Estimates, from a fitted model

# ML-estimated band-gap energy [eV]; ML-estimated Debye temperature [K]; ML-estimated bulk modulus [gigapascals]; ML-estimated static dielectric constant; ML-estimated melting temperature T_m [K]
BaZnGe0.85Ga0.15Se4: 2.40 209 33.3 10 1200
Ba3BeTe4: 2.46 173 33.3 12 1600
cubic Zn₂.₈Mg₀.₂CdSe₄ (space group F4̄3m): 2.42 242 60 9 1500
AgAlTe₁.₉₅S₀.₀₅: 2.21 185 44.9 9 1100
Mg₂Ga₃SmO₈: 4.70 509 145 11 1900
N₀.₉C₀.₁: 5.30 221 8.8 3.6 240
CoBi₀.₈₅Ga₀.₁₅SCl₂: 1.46 192 32.4 13 850
Cs₃AlAs₀.₀₄P₁.₉₆: 1.54 139 17.0 11 970